Estimates, from a fitted model

# ML-estimated melting point T_m [K]
Rb₃TbCl₆ 1073
Sr3CdI8 849
Sn$_{0.92}$Sc$_{0.08}$O$_{2}$ (No. 12) 2087
O$_{5}$In$_{3}$ 2180
Na$_{2}$Mo$_{2}$O$_{7}$ 914
MnAlBr$_{4}$ (No. 112) 577
Nb$_{2}$Cu 1606
Sb$_{2}$SO$_{6}$ 739
ZrGa$_{13}$ (No. 226) 656
CoCl 866
Hg$_{5}$Pd$_{6}$ 1109
V$_{3}$W 2220
Bi2SO6 1181
BeSnAs2 1218
As$_{2}$PdO$_{5}$ 940
CsTb3S6 1714
Ge$_{41}$Ir$_{8}$ 1012
AlAsSSe$_{3}$ (No. 1) 854
Pd3Sn4 (R-3m) 1054
GdNb$_{3}$O$_{9}$ 1819
Rb$_{2}$HfCl$_{6}$ 1057
CBr$_{3}$Au 403
CrH2 972
K$_{2}$Gd$_{2}$Fe$_{2}$Ir$_{2}$Se$_{11}$ 1253
CeSi6 1368
GePt$_{3}$ 1450
Gd$_{3}$Sb 1856
EuSn$_{2}$ 1208
In$_{7}$Ru$_{3}$ 1266
Na$_{2}$PdO$_{2}$ 1285
GdMg$_{5}$AgPb$_{2}$ 1060
EuZr$_{2}$ 1439